Estimated by a model fitted to DFT

film of TaN(100) [Fm-3m] on LaMg(100) [Pm-3m] by ML-estimated r²SCAN+rVV10 → separation work 1.9 J/m²
Cc Cu2GeS3(010) on F-43m ZnS(110) by ML-estimated r²SCAN+rVV10 → separation work 1.3 J/m²
film of Ir3Ge7(110) [Im-3m] on CuAl(11-2) [C2/m] by ML-estimated r²SCAN+rVV10 → separation work 2.54 J/m²
film of Pd(110) [Fm-3m] on W5Si3(110) [I4/mcm] by ML-estimated r²SCAN+rVV10 → separation work 4.79 J/m²